ML estimates for possibly hypothetical materials.

Crystal	Symmetry	System	Method	Remark	Result
HfS2	Fd-3m	Nb on Hf's site	ML-hybrid DFT (HSE06)	further charges may be stable	E(0/−) - E_VBM 1.44 eV
manganese scandium zirconium nitride (MnScZrN3)	R3m, rhombohedral	-	ML-r2SCAN+rVV10	-	average LTC at 300 K excluding isotope scattering, from r2SCAN Boltzmann transport calculations 14.1 W/(m·K)
TmSc3O6	C2	-	ML-DFT (r2SCAN)	-	formation energy -3.87 eV per atom
amorphous Zr71Hf10Bi11Ti8 oxide	-	-	ML-r2SCAN+rVV10	a learned potential made the glass	Young's modulus of elasticity 128 GPa
largely disordered Ru3Lu on amorphous HfO2 with 4.5 O/nm² between them	-	-	ML-DFT (r2SCAN)	a learned potential made the glass	rigid work of separation 3.93 J/m^2
cadmium strontium indium oxide (Cd5SrIn4O12)	Cmmm, orthorhombic	(010) surface	ML-DFT (r2SCAN)	-	E_vac − E_VBM 5.34 eV
Zr2HfN2H	P-3m1, trigonal	-	ML-DFT (r2SCAN)	-	estimated band gap 0.00 eV
polar orthorhombic hafnia-type hafnium oxide (210) covered by Pt3Sn(111)	-	-	ML-r2SCAN+rVV10	this method failed a lab check	work of separation W_sep 1.35 J/m^2
La3Sn7 on 4H-SiC(000-1)	-	-	ML-r2SCAN with HSE06 band edges	this method failed a lab check	electron Schottky barrier 2.44 eV
strontium aluminum carbide (SrAl2C2)	P63/mmc, hexagonal	(10-10) surface	ML-DFT (r2SCAN)	-	E_vac − E_VBM 2.50 eV
Ag2SrGeS4	Pmn21, orthorhombic	-	ML-DFT (r2SCAN)	-	average electron effective mass 0.264 mₑ
magnesium vanadium oxide (Mg2VO3)	P-3m1, trigonal	missing O atom (Va_O)	ML-r2SCAN with HSE06 band edges	further charges may be stable	E(0/−) - E_VBM 3.31 eV
molybdenum tungsten oxide (MoWO6)	P422, tetragonal	-	ML-DFT (r2SCAN)	-	hole effective mass 2.41 mₑ
CuVAsTe	R3m	-	ML-DFT (r2SCAN)	-	formation energy -0.27 eV per atom
CoPO3	R-3, rhombohedral	(01-12) surface	ML-DFT (r2SCAN)	-	γ_surf 0.59 J/m^2
Zr2Ni/β-Ga2O3(-201) contact	-	-	ML-r2SCAN with HSE06 band edges	this method failed a lab check	electron Schottky barrier -0.26 eV
strontium zinc iodide (Sr2ZnI6)	Pc, monoclinic	(101) surface, from the bulk band edges	ML-r2SCAN+rVV10	-	E_vac − E_VBM 6.64 eV
titanium monosilicide (110) covered by tungsten(110)	-	-	ML-r2SCAN+rVV10	this method failed a lab check	work of separation W_sep 4.13 J/m^2
rubidium silver oxide (Rb11Ag3O5)	C2/m, monoclinic	neutral missing Ag atom (v_Ag), in the silver-rich limit	ML-DFT (r2SCAN)	-	E_f 0.49 eV
magnesium aluminum tin nitride (MgAl2SnN4)	I-42m, tetragonal	(102) surface	ML-DFT (r2SCAN)	-	E_vac − E_VBM 5.04 eV
glassy Nb17.5Si10.3Y2.2Sr1.2O68.8	-	-	ML-r2SCAN with HSE06's shift	a learned potential made the glass; this method failed a lab check	estimated optical band gap (Tauc) 4.44 eV
intermetallic Ni2CdLa3	Cmmm, orthorhombic	neutral missing Cd atom (v_Cd), in the cadmium-rich limit	ML-DFT (r2SCAN)	-	E_f 0.94 eV
W3Ta on top of a-SiO2	-	-	ML-DFT (r2SCAN)	a learned potential made the glass; this method failed a lab check	eWF 4.11 eV
LaNi	Cmcm	(010) surface	ML-BEEF-vdW, on RPBE's structures	-	adsorption energy ΔE_O calculated with the BEEF-vdW functional -2.09 eV
amorphous Si55Zr19Mg16Hf10 oxide	-	-	ML-r2SCAN+rVV10	a learned potential made the glass	ΔEf -3.17 eV per atom
manganese titanium oxide (Mn2TiO6)	P-31m, trigonal	-	ML-DFT (r2SCAN)	-	hole effective mass 2.46 mₑ
intermetallic ScTiPd2	Fm-3m, cubic	-	ML-DFT (r2SCAN)	-	bulk modulus B0 137 GPa
amorphous SiO2/HfO2 with an oxide layer of 75% Gd and 25% W	-	-	ML-DFT (r2SCAN)	a learned potential made the glass; this method failed a lab check; the HfO2 is largely crystalline	threshold voltage shift -0.310 V
vanadium iron nickel oxide (V4FeNi3O12)	R3, rhombohedral	-	ML-r2SCAN+rVV10	without LO-TO splitting	ω_max(Γ) 722 1/cm
orthorhombic Rb2P3(011) covered by cubic sodium bromide (110)	-	-	ML-r2SCAN+rVV10 with HSE06 band edges	-	ΔEv (NaBr relative to Rb2P3) -3.46 eV
ruthenium diboride/cadmium telluride (001) contact	-	-	ML-DFT (r2SCAN)	-	interface energy 1.57 J/m^2
Se17H12F4O	P-1, triclinic	-	ML-r2SCAN+rVV10	-	average electron effective mass 1.44 mₑ